Predictions of a model fitted to DFT for known or invented materials (not first-principles results)

ML-r²SCAN with HSE06 band edges predicts that a W_Ta center in LaTa3O9 (Pnma) (remark: further charges may be stable) has an acceptor ionization energy (0/-) of 3.52 eV.
ML-DD-RSH-CAM predicts that a H_S center in germanium(IV) sulfide (GeS2) (P42/nmc) (remark: further charges may be stable) has an acceptor ionization energy (0/-) of 1.70 eV.